Crystal; Theory; Grain-boundary segregation free energy ΔG_seg [eV]
Ta with Zr in solid solution (650 K); ML-r2SCAN; -0.53
Ag with Mn in solid solution (600 K); ML-r2SCAN; -0.01
Ag with F in solid solution (900 K); ML-r2SCAN; -0.58
S in Al at 500 K; ML-r2SCAN; -1.07
Ni with Re in solid solution (800 K); ML-r2SCAN; -0.16
Ti with Pd in solid solution (550 K); ML-r2SCAN; -0.33
Ti with Rh in solid solution (550 K); ML-r2SCAN; -0.51
Co with N in solid solution (500 K); ML-r2SCAN; -0.66